Surrogate-model predictions

Within ML-HSE, Ta on Ge's site next to interstitial O in alpha-quartz GeO2 (space group P3121) (remark: shallow levels aren't counted) is found to have a (0/-) level relative to the valence band maximum of 3 eV.
Within ML-estimated HSE, Re on Al's site next to W on Al's site in wurtzite AlN (space group P63mc) is found to have an association energy for Re_Al^× + W_Al^× → (Re_Al-W_Al)^× (> 0 is attractive) of 0.94 eV.
Within estimated HSE, a defect pair of a Na interstitial and As at the Si position in disilicon dinitride oxide (space group Cmc21) is found to have an association energy for As_Si′ + Na_i′ → (As_Si-Na_i)′′ (> 0 is attractive) of 1.68 eV.
Within ML-predicted HSE, Zr on Be's site next to a vacancy of O in wurtzite BeO (space group P63mc) (remark: shallow levels aren't counted) is found to have a (-/2-) level's depth below the conduction band minimum of 2.13 eV.
A defect pair of Zn at the Hf position and Nb at the Si position in hafnon (hafnium(IV) silicate) was studied in ML-estimated HSE (remark: shallow levels aren't counted), where its (+/0) level relative to the valence band maximum equals 0.68 eV.
Within ML-predicted r²SCAN, migration of the I interstitial in garnet Y3Al5O12 (space group Ia-3d) (-1 charge state) is found to have a migration barrier of 0.98 eV.
As on C's site next to Li on C's site in C (space group Fd-3m) was studied in ML-HSE, where its association energy for As_C^• + Li_C′′ → (As_C-Li_C)′ (> 0 is attractive) equals 3.98 eV.
Within ML-predicted HSE, a defect pair of a missing As atom and antisite As on the Ga sublattice in gallium monoarsenide (remark: shallow levels aren't counted) is found to have a (2+/+) level relative to the valence band maximum of 0.16 eV.